Learned estimates of DFT results

ML-r²SCAN+rVV10 with HSE06 band edges run on Ir(111)/Sn-terminated orthorhombic perovskite-structured CaSnO3(010) finished: n-type barrier height = 1.80 eV
ML-DFT-r2SCAN run on AgZr3Te6 [P-31m] finished: bulk elastic modulus = 35.6 GPa
ML-DFT-r2SCAN run on amorphous Al2O3 covered by crystalline ZnN, with 7 interfacial O atoms per nm² (remark: a learned potential made the glass; this method failed a lab check) finished: effective work function (EWF) = 5.56 eV
ML-DFT-HSE06 run on Ba7AgSb2O2 [I4/mmm] finished: formation energy = -1.42 eV/atom
ML-DFT-r2SCAN run on MgMn2S2(10-10) [P-3m1] finished: surface formation energy = 0.74 J/m2
ML-DFT-r2SCAN run on Mg9Zn14Sb4O30 [I4] finished: high-frequency dielectric constant ε∞ (r2SCAN) = 4.38
ML-DFT-PBEsol run on Pr2CoB7 [P6/mmm] (remark: 4f levels left out) finished: estimated band gap = 0.00 eV
ML-r²SCAN+rVV10 run on tetragonal CuGaSe2(101) covered by trigonal PtS2(0001) (remark: this method failed a lab check) finished: work of separation W_sep = 0.26 J/m2
ML-DFT-r2SCAN run on ErHf2Os3 [P4/mmm], (001) surface finished: work function = 2.55 eV
ML-r²SCAN with HSE06 band edges run on SiGe(001) covered by ScPd (remark: this method failed a lab check) finished: n-type barrier height = 0.36 eV
ML-r²SCAN with HSE06 band edges run on ZnO(0001) covered by LaOs2 (remark: this method failed a lab check) finished: n-type barrier height = -0.32 eV
ML-r²SCAN with HSE06's shift run on amorphous boron germanium titanium oxide (Ge/(B+Ge+Ti) = 0.37, Ti/(B+Ge+Ti) = 0.14) (remark: a learned potential made the glass; this method failed a lab check) finished: estimated Tauc bandgap Eg = 5.03 eV
ML-DFT-r2SCAN run on Y2NiPdO6 [P21/c] finished: εs = 17.3
ML-DFT-HSE06 run on CsSiF5 [Imm2] finished: estimated band gap = 9.39 eV
ML-DFT (LDA) run on InTaO3(110) [Fd-3m] finished: work function = 4.31 eV
ML-r²SCAN+D3 run on a-Se-As-Ge-Te (27 at.% As, 22 at.% Ge and 15 at.% Te, balance Se) (remark: a learned potential made the glass) finished: per-atom formation energy = -0.02 eV/atom
ML-DFT-HSE06 run on NaSr3BiO6 [C2/c] finished: estimated band gap = 3.49 eV
ML-DFT-HSE06 run on FeCu5Sn [P4/mmm] finished: estimated band gap = 0.00 eV
ML-r²SCAN+rVV10 with HSE06 band edges run on 1L ZrSe2 in contact with Cu(100) (remark: this method failed a lab check) finished: n-type barrier height = 0.25 eV
ML-DFT-HSE06 run on C20H13N3S [P-1] finished: estimated band gap = 2.73 eV
ML-r²SCAN+rVV10 run on P-62m CaP(10-10) on P-3m1 Sb2Te(0001) (remark: this method failed a lab check) finished: work of separation W_sep = 0.87 J/m2
ML-r²SCAN+rVV10 run on monolayer PdSe2 on Pd(100) finished: work per unit area to rigidly separate the interface = 1.92 J/m2
ML-DFT-r2SCAN run on LiZnIn4 [Cccm] finished: bulk elastic modulus = 42.3 GPa
ML-r²SCAN+rVV10 with HSE06 band edges run on Sb(0001)/olivine-structured Mg2SiO4(100) finished: n-type barrier height = 4.32 eV
ML-DFT-r2SCAN run on TiOSe [P1] finished: high-frequency dielectric constant ε∞ (r2SCAN) = 12.0
ML-DFT-r2SCAN run on hafnium [P6/mmm], dilute Ge solute finished: dissolution energy from the elemental solute = -0.61 eV
ML-r²SCAN with hybrid band edges run on GaAs–amorphous Y0.7Ge0.3O1.41N0.16 interface (remark: a learned potential made the glass; this method failed a lab check) finished: conduction band offset (Y0.7Ge0.3O1.41N0.16 minus GaAs) = 1.59 eV
ML-r²SCAN+rVV10 run on germanium diselenide [C2/m], neutral vacant Se site (Va_Se), Se-rich finished: formation energy E_f = 0.98 eV
ML-r²SCAN+rVV10 with HSE06 band edges run on monolayer BiOI on CoSi2(111) (remark: this method failed a lab check) finished: n-type barrier height = 0.06 eV
ML-DFT-HSE06 run on BiCuPtS3 [P2_12_12_1], Ca on the Cu site (Ca_Cu) (remark: further charges may be stable) finished: transition level ε(+/0) measured from the VBM = 1.25 eV
ML-DFT-r2SCAN run on Ca2CoSi2 [C2/m] finished: plasma frequency = 2.03 eV
ML-r²SCAN+rVV10 with HSE06 band edges run on ScPSe3S [P-1], As on the Se site (As_Se) (remark: further charges may be stable) finished: transition level ε(0/-) measured from the VBM = 1.17 eV